Estimates, from a fitted model

For each compound: ML-estimated static dielectric constant; ML-estimated Debye characteristic temperature [K]; ML-estimated high-frequency dielectric constant; ML-estimated thermal conductivity [W/mK]; ML-estimated shear modulus [GPa]
ErCo4B3S10: 12.3 362 8 2.58 38
AgVO2(SO3): 10.7 316 3.8 1.30 24
CsSi3H4Se3ON3: 6.3 240 3.4 1.66 13
CdSr2Si2O7: 9.2 444 2.9 2.07 45
BaSn0.1Ti0.9O3: 149 418 5.2 2.50 71
Al3P2Br15: 4.74 116 3.4 0.75 4.2
MgSnSb2Te8: 47.2 166 20 0.57 15
Sr4AlSbCl8: 9.2 219 3.4 0.57 14
Ba3Ta2CoS9: 24.5 250 7.0 0.70 27
Ge3Nd2O9: 11.2 415 3.4 2.93 49
Bi0.11Y0.89VO4: 12.8 444 4.1 6.4 48
Ba2FeC2O7: 8.8 335 3.0 1.85 28
TmCuTe2: 16.1 192 10 1.42 24
EuGeTe3: 15.0 157 11 0.81 14
Sr10Y2B6MoO24: 11.5 414 3.1 1.60 40
Y0.02La1.98Ti2SiO9: 29.0 476 4.4 1.77 62
CaICl: 6.5 167 3.2 1.63 9
Ca4PrGa3O10: 13.3 449 3.4 2.17 48
La3FeO6: 18.8 386 4.2 3.03 50
SiV2O7: 9.5 482 3.9 4.30 38
CaCo0.92Al0.16Si1.9Ge0.02O6: 8.4 609 3.0 3.79 67
Sr2GdNbO6: 31.6 427 4.4 2.25 67
SbCrO3: 24.6 442 5.6 3.18 70
SrYb6Si7O24: 10.1 478 3.0 4.01 64